# Output of a DFT surrogate for possibly hypothetical materials (not calculations)

## VIr₃/InP(001) Schottky contact
ML-DFT-r2SCAN results
interface energy: 0.84 J m⁻²

## CuAl2 on SiGe(110)
ML-DFT-r2SCAN results
interface energy: 1.00 J m⁻²

## ScCo/c-BN(110) Schottky contact
ML-DFT-r2SCAN results
interface energy: 2.72 J m⁻²

## Hf₃Si₂/GaAs(001) Schottky contact
ML-DFT-r2SCAN results
interface energy: 0.52 J m⁻²

## ZrAg/c-BN(110) Schottky contact
ML-DFT-r2SCAN results
interface energy: 2.66 J m⁻²

## YIn₃/SiGe(001) Schottky contact
ML-DFT-r2SCAN results
interface energy: 0.53 J m⁻²

## La2Sn5 on SiGe(001)
ML-DFT-r2SCAN results
interface energy: 0.36 J m⁻²

## FeGe/ZnO(0001) Schottky contact
ML-DFT-r2SCAN results
interface energy: 1.58 J m⁻²